Machine-learning estimates, not calculations

ML-r²SCAN+rVV10 gives Fd-3m PrMg2(110) on Fm-3m PbF2(110) (remark: this method failed a lab check: work of separation) a work of separation per unit area of 2.55 J m-2.